Formula	Theory	Remark	Hole barrier from the first layer into the second [eV]
YGa0.75Lu0.25O3/Ba0.5Pb0.5TiO3 heterojunction on a (001) SrTiO3 substrate	an ML model of a dielectric-dependent hybrid + spin-orbit coupling	this method failed a lab check	-0.98
BaSnO3/PbTiO3 heterojunction on a (001) BaSn0.5Ge0.5O3 substrate	an ML model of a dielectric-dependent hybrid + spin-orbit coupling	this method failed a lab check	-1.63
KNbO3/Y0.5Bi0.5Ga0.75Lu0.25O3 on YScO3(001)	an ML model of a dielectric-dependent hybrid + spin-orbit coupling	this method failed a lab check	-0.91
β-Al0.5Ga1.5O3/β-Al0.25In0.25Ga1.5O3 heterojunction on a (001) β-AlGaO3 substrate	an ML model of a dielectric-dependent hybrid + spin-orbit coupling	this method failed a lab check	-0.05
SrZr0.25Ti0.75O3/LaAl0.5Sc0.5O3 heterojunction on a (001) SrSnO3 substrate	an ML model of a dielectric-dependent hybrid + spin-orbit coupling	this method failed a lab check	0.17
Ba0.5Sr0.5Sn0.25Ti0.75O3/Ba0.5Pb0.5Sn0.25Ti0.75O3 heterojunction on a (001) SrTiO3 substrate	an ML model of a dielectric-dependent hybrid + spin-orbit coupling	this method failed a lab check	-0.79
PbZr0.25Hf0.75O3/CaZrO3 on GdScO3(001)	an ML model of a dielectric-dependent hybrid + spin-orbit coupling	this method failed a lab check	1.16
BiScO3/BaSn0.5Ge0.5O3 on BaSn0.5Ge0.5O3(001)	an ML model of a dielectric-dependent hybrid + spin-orbit coupling	this method failed a lab check	1.00
AgTa0.25Nb0.75O3/SrSnO3 heterojunction on a (001) BaZr0.75Sn0.25O3 substrate	an ML model of a dielectric-dependent hybrid + spin-orbit coupling	this method failed a lab check	1.15
Ba0.5Pb0.5ZrO3/K0.5Na0.5SbO3 heterojunction on a (001) Sr0.5Pb0.5HfO3 substrate	an ML model of a dielectric-dependent hybrid + spin-orbit coupling	this method failed a lab check	0.90
LaGa0.5Lu0.5O3/KNbO3 heterojunction on a (001) PbZrO3 substrate	an ML model of a dielectric-dependent hybrid + spin-orbit coupling	this method failed a lab check	-0.13
PbHf0.75Sn0.25O3/Ba0.5Pb0.5SnO3 heterojunction on a (001) YIn0.75Lu0.25O3 substrate	an ML model of a dielectric-dependent hybrid + spin-orbit coupling	this method failed a lab check	0.68
β-Al0.5In0.25Ga1.25O3/β-AlGaO3 on β-Al1.5In0.25Ga0.25O3(010)	an ML model of a dielectric-dependent hybrid + spin-orbit coupling	this method failed a lab check	0.15
β-In0.25Ga1.75O3/β-Al1.5Ga0.5O3 heterojunction on a (001) β-Al0.5In0.5GaO3 substrate	an ML model of a dielectric-dependent hybrid + spin-orbit coupling	this method failed a lab check	0.25
K0.5Ag0.5TaO3/Ba0.5Ca0.5TiO3 heterojunction on a (001) SrTiO3 substrate	an ML model of a dielectric-dependent hybrid + spin-orbit coupling	this method failed a lab check	0.04
LaScO3/BaHf0.75Ti0.25O3 heterojunction on a (001) BaSnO3 substrate	an ML model of a dielectric-dependent hybrid + spin-orbit coupling	this method failed a lab check	0.14
β-Al0.75In0.5Ga0.75O3/β-Al1.5In0.5O3 heterojunction on a (001) β-Ga2O3 substrate	an ML model of a dielectric-dependent hybrid + spin-orbit coupling	this method failed a lab check	0.37
β-Al0.5Ga1.5O3/β-Al1.25In0.25Ga0.5O3 heterojunction on a (−201) β-AlGaO3 substrate	an ML model of a dielectric-dependent hybrid + spin-orbit coupling	this method failed a lab check	0.02
β-Al0.5In0.25Ga1.25O3/β-Al1.5In0.5O3 on β-Al0.5Ga1.5O3(001)	an ML model of a dielectric-dependent hybrid + spin-orbit coupling	this method failed a lab check	0.31
β-Ga2O3/β-Al0.25In0.5Ga1.25O3 heterojunction on a (010) β-Al0.5Ga1.5O3 substrate	an ML model of a dielectric-dependent hybrid + spin-orbit coupling	this method failed a lab check	-0.20
BiScO3/Ba0.5Pb0.5Zr0.75Ge0.25O3 heterojunction on a (001) PrScO3 substrate	an ML model of a dielectric-dependent hybrid + spin-orbit coupling	this method failed a lab check	0.30
SrZr0.25Sn0.75O3/Ba0.5Sr0.5ZrO3 heterojunction on a (001) GdScO3 substrate	an ML model of a dielectric-dependent hybrid + spin-orbit coupling	this method failed a lab check	-0.20
AgTaO3/K0.5Ag0.5NbO3 on SrTiO3(001)	an ML model of a dielectric-dependent hybrid + spin-orbit coupling	this method failed a lab check	0.10
SrSnO3/SrHf0.25Sn0.75O3 heterojunction on a (001) SrTiO3 substrate	an ML model of a dielectric-dependent hybrid + spin-orbit coupling	this method failed a lab check	-0.02